Estimates, from a fitted model

For each compound: ML-estimated electrical resistivity ρ [μΩ cm]; ML-estimated bulk modulus [GPa]; ML-estimated melting temperature [K]
NbCuS | 131 130 1500
cubic La0.02Eu0.98 (#229) | 105 11 1100
EuCo2Se4 | 411 67 1300
KFe6Ge5 | 138 100 1300
Fe3Ir | 29.2 180 1800
Ge3Te4 | 137 31 700
ZrSiAs | 57 130 1900
SmCd0.5Mg0.5Ga | 91 67 1300
RuPd2N | 44.5 230 1400
maslovite (PtBiTe) | 56 100 1200
V0.95Pt0.05 | 37.4 180 2000
Ti3Se3.2S0.8 | 299 78 1600
Zr6PdBi2 | 103 110 1900
Pt2Ge | 11.6 200 1500
Mo3Bi | 64 190 1800
Zr10Hf5SiC14 | 44.2 220 3400
Ca2O | 9.7 41 1600
DyNi2B2C0.4Ge0.6 | 56 180 1800
Nd2Co2Pb | 107 63 1200
LaSnSb3 | 95 52 1100
Nb0.44Re0.56P0.95 | 80 240 2000
MnNi2As2 | 103 100 1200
CuFe2S4 | 695 90 1200
PdCrS2 | 108 90 1400
V3Cr | 26.8 180 2000
GdCo4Ni2P4 | 97 170 1600
HfCo3Sb2 | 108 140 1600
Te0.2Nb3.8Pd0.2SiSb2 | 126 140 1900
Yb5Co9Si3Ge3 | 57 140 1500
Ba2LiFeSi2 | 265 35 1200
Mn6Ta | 122 140 1600
Ti7Fe | 101 110 1500